Calculated results with some random noise added

Formula	Case	Theory	Remark	Charge-state transition level (5+/3+) referenced to the VBM [eV]
m-HfO2	nearest-neighbor N_O–Ti_Hf pair	approximate hybrid DFT (HSE06)	the host may rearrange around N_O–Ti_Hf(+5)	0.91